Estimates, from a fitted model

ML-estimated shear modulus [GPa]:
R-3m RbTlO2, 32
FeAl2S4, 30
LiSmZnO3, 60
ordered Al₀.₆Ga₀.₄Sb, 31
Ir0.8V1.2Al20.2, 50
Cu₂Ga₀.₀₉Ge₀.₉₁Se₃, 22
I-4 CdSi2P4Hg, 42
Y0.98Ni0.02GaO3, 80
Ba₂.₉₉Mg₀.₀₁Fe₁.₈Al₀.₂Si₃O₁₂, 42
KFe₁.₉₄Co₀.₀₆As₂, 23
GaFe₂B₂, 100
MgHo₂C, 32
Ba₀.₉₂Ni₄Sb₂.₉Sn₉.₁, 40
FeSiMo, 130
InF, 13
Sr2Gd6Cr4O17, 90